These calculated values have been blurred a little, so none is exact.

Here the shift of the electron barrier for substitutional B on Si site 1 (2 Ge and 2 Si neighbors) in layer 4 of the a-Ti₀.₅₀(Si,Ge)0.50/Si₀.₅Ge₀.₅ interface (sample 14) is given by approximate r2SCAN (VASP, unrelaxed) as 0.93 eV.
The approximate HSE06 value of the binding energy (positive if they attract) (between neutral defects) for the Bi_{Si}-Bi_{Si} complex in silicon is 0.3 eV.
When B on Al's site next to O on N's site in wurtzite AlN (P63mc) is treated with approximate r2SCAN, the lowest energy found relative to the nearest pair (charge +1, 3.64 Å apart) is 0.98 eV.
Evaluating the hole barrier for amorphous ZrO₂ with a crystalline WN metal gate, interfacial oxygen 7 nm⁻² (remark: a learned potential made the glass; doubtful) with approximate r2SCAN with HSE06 band edges gives 2.7 eV.
For a system consisting of SnSb2Te4 on In2Se3-oct (remark: unreliable, as it has next to no gap; this method failed a lab check: barrier for holes), the approximate r2SCAN+rVV10 with HSE06 band edges hole barrier from the lower sheet into the upper is -2.1 eV.
For Sc on Hf's site next to Ti on Hf's site in HfO2 (Pca21) (remark: the host may rearrange around Sc_Hf–Ti_Hf(+1)), the transition level above valence band (+1/0) at the approximate PBE0 level of theory is 1.3 eV.
The short answer is that the approximate HSE06 binding energy (positive if they attract) (between neutral defects) for the N_{P}-V_{In} complex in indium phosphide (remark: N_P–v_In(0) can rearrange into a lower defect; the host may rearrange around N_P–v_In(0); N_P–v_In can rearrange into a lower defect; v_In(0) can rearrange into a lower defect; the host may rearrange around v_In(0); v_In can rearrange into a lower defect) is 0.37 eV.
What does approximate r2SCAN+rVV10 with HSE06 band edges give for the electron barrier of Ru(0001) on YVO4(100) (zircon structure)? 0.41 eV.
The approximate r2SCAN value of the energy relative to the main interface site (in place of Al, in the interior of Al0.5Ga0.5As) for the Cd-for-Al or Cd-for-Ga substitution at the heterointerface of Al₀.₅Ga₀.₅As on (001)-oriented GaAs (sheet concentration of 1.56×10¹⁴ atoms/cm²) is about 0.04 eV.
Result for the N_{O}-V_{Sc} complex in cubic scandia (Ia3̄), approximate r2SCAN level, lowest energy found relative to the nearest pair (charge -4, 4.0 Å apart): about -0.7 eV.
Estimated hole barrier for a film of TiGe₂(111) (Fddd) on 6H SiC(101̄0) (remark: this method failed a lab check: a barrier's change between two metals on one substrate) (approximate r2SCAN+rVV10 with HSE06 band edges): 1.34 eV.
The approximate r2SCAN number for the binding energy (positive if they attract) (v_O(+2) + v_Zr(-4) → v_O–v_Zr(-2)) of the V_{O}-V_{Zr} complex in tetragonal zirconium silicate (I4₁/amd) (remark: v_Zr(-4) may not be converged) is 4.0 eV.
Approximate HSE06 binding energy (positive if they attract) (Si_Ga(+1) + v_N(-1) → Si_Ga–v_N(0)) for the Si_{Ga}-V_{N} complex in gallium nitride: -0.1 eV.
Next is the amorphous Al₀.₆Hf₀.₄O₁.₇–GaN interface (remark: a learned potential made the glass; this method failed a lab check: barrier for electrons), where approximate r2SCAN with hybrid band edges puts the electron barrier at 2.12 eV.
